Learned estimates of DFT results for real and hypothetical materials (not first-principles results).

With ML-r2SCAN+rVV10, we obtain for the titanium disulfide (0001)/silica(110) [I4̄2d] interface (remark: this method failed a lab check) a work of separation of 0.5 J/m². With ML-r2SCAN+rVV10, we obtain for the potassium oxide (111)/nickel(100) interface (remark: this method failed a lab check) a work of separation of 0.6 J/m². Calculations on I41/a BaAu2O4(112) on I4/mmm Bi2O2Se(103) with ML-r2SCAN+rVV10 (remark: this method failed a lab check) yield a work of separation of 1.7 J/m². Calculations on I4/mcm Zr2Ni(110) on Fm-3m LuN(100) with ML-r2SCAN+rVV10 (remark: this method failed a lab check) yield a work of separation of 2.4 J/m². With ML-r2SCAN+rVV10, we obtain for the cubic hafnium oxide (111)/tin dioxide (110) interface (remark: this method failed a lab check) a work of separation of 1.7 J/m². With ML-r2SCAN+rVV10, we obtain for I41/amd YSi2(103) on C2/c Y2SiO5(10-1) (remark: this method failed a lab check) a work of separation of 1.0 J/m². Calculations on the Bi₄Se₃(0001)/RuGa₂(010) interface, coincidence cell 2 with ML-r2SCAN+rVV10 (remark: this method failed a lab check) yield a work of separation of 1.2 J/m². With ML-r2SCAN+rVV10, we obtain for the strontium tungstate (101)/rhombohedral alumina(0001) interface, coincidence cell 2 (remark: this method failed a lab check) a work of separation of 1.5 J/m². With ML-r2SCAN+rVV10, we obtain for the silica(100) [I4̄2d]/lanthanum antimonide (100) interface (remark: this method failed a lab check) a work of separation of 1.7 J/m². Calculations on the RbTmO₂(0001)/silver(100) interface with ML-r2SCAN+rVV10 (remark: this method failed a lab check) yield a work of separation of 0.4 J/m². Calculations on the Bi₂GeO₅(100)/K₂HgO₂(001) interface with ML-r2SCAN+rVV10 (remark: this method failed a lab check) yield a work of separation of 0.5 J/m². Calculations on P42/mnm CrO2(100) on Fm-3m Au(110) with ML-r2SCAN+rVV10 (remark: this method failed a lab check) yield a work of separation of 1.1 J/m².